Machine-learning estimates, not calculations

compound, case, method, remark, result
zinc-blende GaAs, nearest-neighbour pair of the Al-on-Ga substitution and In at a site normally held by Ga, surrogate HSE06, -, "energy lowering upon pairing, Al_Ga(0) + In_Ga(0) → Al_Ga–In_Ga(0) -0.01 eV"
4H-SiC, nearest-neighbour pair of the B-on-C substitution and Zn at a site normally held by C, ML-HSE06, shallow levels aren't counted, location of ε(0/-1) above the valence band edge 1.15 eV